Output of a DFT surrogate (not calculations)

Ta7C (P63/mmc) by ML-DFT (PBEsol) → bulk resistivity at room temperature 61 uOhm cm
YRh2Zn (P4/mmm) by ML-DFT (r2SCAN) → bulk resistivity at room temperature 9.9 uOhm cm